Surrogate-model predictions

ML-r2SCAN+rVV10 predicts that a film of orthorhombic CoGe2(201) on orthorhombic YGe(001) has a work of separation of 2.2 J/m².

ML-r2SCAN+rVV10 predicts that a film of L12 NbRh3(100) on B2 ErMg(110) has a work of separation of 4.1 J/m².

ML-r2SCAN+rVV10 predicts that Im-3m W(111) on Pnma Sb2Se3(100) (remark: this method failed a lab check: work of separation) has a work of separation of 2.6 J/m².

ML-r2SCAN+rVV10 gives a film of hexagonal NbSi2(10-10) on cubic MgAu(100) a work of separation of 2.5 J/m².

ML-r2SCAN+rVV10 predicts that a film of tetragonal Y2BiO2(103) on tetragonal Ta2Si(101) has a work of separation of 2 J/m².

ML-r2SCAN+rVV10 predicts that R-3c GaF3(01-12) on Pnnm FeSe2(010) has a work of separation of 0.7 J/m².

ML-r2SCAN+rVV10 gives a film of monoclinic Ni3Sn4(100) on B2 ErMg(100) a work of separation of 3.3 J/m².

ML-r2SCAN+rVV10 predicts that a film of cubic LaRu2(111) on AlB2-type ThNi2(10-11) has a work of separation of 2.7 J/m².

ML-r2SCAN+rVV10 predicts that P-62m Pd2Si(11-21) on Fm-3m Th(100) has a work of separation of 3 J/m².

ML-r2SCAN+rVV10 gives a film of fcc Ag(100) on tetragonal AgGaSe2(110) (remark: this method failed a lab check: work of separation) a work of separation of 1 J/m².

ML-r2SCAN+rVV10 predicts that Pm-3m FeNi3(111) on P63/mmc Pt2B(0001) has a work of separation of 4.1 J/m².

ML-r2SCAN+rVV10 predicts that NiSi(011) (MnP type) with a NiAl(110) overlayer (remark: this method has passed no lab check, and failed one on pairs that react) has a work of separation of 3 J/m².

ML-r2SCAN+rVV10 gives a film of cubic ZrN(100) on cubic LaZn(100) a work of separation of 2.1 J/m².

ML-r2SCAN+rVV10 predicts that a film of cubic LaPb3(100) on α-AlAsO4(01-12) (remark: this method failed a lab check: work of separation) has a work of separation of 2 J/m².

ML-r2SCAN+rVV10 gives WO3(−101) (monoclinic tungsten trioxide type) with a La(001) overlayer (remark: this method failed a lab check: a work of adhesion's change between two substrates) a work of separation of 2.2 J/m².

ML-r2SCAN+rVV10 predicts that P212121 BaGeO3(001) on P63/mmc SrAgP(10-14) has a work of separation of 0.7 J/m².

ML-r2SCAN+rVV10 predicts that Pna21 ZnGeN2(010) on Cmc21 Rb2S3(010) has a work of separation of 0.7 J/m².

ML-r2SCAN+rVV10 gives a film of bcc V(110) on orthorhombic Si2N2O(110) (remark: this method failed a lab check: work of separation) a work of separation of 2.9 J/m².

ML-r2SCAN+rVV10 gives a film of cubic ZrMo2(110) on tetragonal CuBSe2(101) (remark: this method failed a lab check: work of separation) a work of separation of 3 J/m².

ML-r2SCAN+rVV10 predicts that a film of cubic VH2(111) on orthorhombic BaPdS2(010) (remark: this method failed a lab check: work of separation) has a work of separation of 0.6 J/m².

ML-r2SCAN+rVV10 gives a film of 1T'-MoTe2(001) on tetragonal Fe2B(001) a work of separation of 1.6 J/m².

ML-r2SCAN+rVV10 predicts that a film of tetragonal YB4(100) on cubic AcH2(111) has a work of separation of 1.8 J/m².

ML-r2SCAN+rVV10 predicts that Fm-3m NiO(100) on F-43m SiC(100) has a work of separation of 2.2 J/m².

ML-r2SCAN+rVV10 gives a film of tetragonal Co2B(101) on hexagonal WC(11-20) a work of separation of 4.4 J/m².

ML-r2SCAN+rVV10 gives P6/mmm YSi2(10-10) on Pm-3m PdCu3(100) a work of separation of 3.1 J/m².

ML-r2SCAN+rVV10 gives a film of orthorhombic ZrSi(010) on hexagonal Ru(10-11) a work of separation of 5 J/m².

ML-r2SCAN+rVV10 gives Ti-terminated TiB2(0001) (aluminium diboride type) with an Y(0001) overlayer (remark: this method has passed no lab check, and failed one on pairs that react) a work of separation of 3.2 J/m².

ML-r2SCAN+rVV10 predicts that Pm-3m HfIr3(100) on P63/mmc Tm(10-10) has a work of separation of 5 J/m².

ML-r2SCAN+rVV10 gives Sr-terminated SrVO3(001) (cubic perovskite type) with a Ce(001) overlayer (remark: this method has passed no lab check, and failed one on pairs that react) a work of separation of 1.7 J/m².

ML-r2SCAN+rVV10 predicts that a film of bcc Na(110) on tetragonal Ag2BaGeS4(001) (remark: this method failed a lab check: work of separation) has a work of separation of 0.7 J/m².

ML-r2SCAN+rVV10 predicts that a film of hexagonal WC(10-10) on orthorhombic RuB2(100) has a work of separation of 4.3 J/m².

ML-r2SCAN+rVV10 predicts that a film of cubic YPt3(100) on orthorhombic Bi2GeO5(110) (remark: this method failed a lab check: work of separation) has a work of separation of 2.1 J/m².